A fitted model's guesses for possibly hypothetical materials:

With ML-r²SCAN, we obtain for La₂YBe₁₂Fe₃ (Imma) a free-carrier plasma frequency of 2.83 eV.

Calculations on MgGaAsS (P4/nbm) with ML-r²SCAN yield an ion-clamped dielectric constant (r²SCAN) of 6.73.